HfIr gate electrode on HfO2, with 4.5 interfacial O atoms per nm²; ML-DFT (r2SCAN) (remark: a learned potential made the glass; this method failed a lab check); effective work function 3.97 eV